Learned estimates of DFT results for possibly hypothetical materials.

* Ca2NiUO6(010) surface (P2_1/c, #14), from the bulk band edges: ML-DFT-HSE06 E_vac − E_VBM 6.82 eV
* K2MnP2S7 (P-1): ML-r2SCAN+rVV10 enthalpy of formation -0.87 eV atom⁻¹
* amorphous Se26As8Ga17S23Te26: ML-r2SCAN+D3 (remark: a learned potential made the glass) estimated gap without tail states 1.16 eV
* Pd2Si(10-10)/Cr2AlC(0001): ML-r2SCAN+rVV10 (remark: this method failed a lab check) interfacial work of separation 4.37 J m-2
* CrNi3Pt4(110) surface (I4/mmm, #139): ML-r2SCAN+rVV10 E_vac − E_F 4.91 eV
* Ta2AgOs(110) surface (Fm-3m, #225): ML-DFT-r2SCAN E_vac − E_F 4.59 eV
* amorphous SiZnOxNy (Si:Zn = 93:7, O:N = 50:50): ML-r2SCAN+rVV10 (remark: a learned potential made the glass) E 156 GPa
* OsAs2(010) grown on Ca4Al6O13(100): ML-r2SCAN+rVV10 with HSE06 band edges band offset VBM(OsAs2) − VBM(Ca4Al6O13) 1.77 eV
* hexagonal Co(0001) on top of LaTaO4(100): ML-r2SCAN+rVV10 with HSE06 band edges (remark: this method failed a lab check) electron barrier height 0.95 eV
* NiAl2Cl8 (C2/c, #15): ML-DFT-HSE06 estimated band gap E_g 4.50 eV
* La3Sn7 on β-Ga2O3(100): ML-r2SCAN with HSE06 band edges (remark: this method failed a lab check) electron barrier height 0.24 eV
* amorphous As26Se13Si30Te31: ML-r2SCAN+rVV10 (remark: a learned potential made the glass) dens. 4.18 g cm⁻³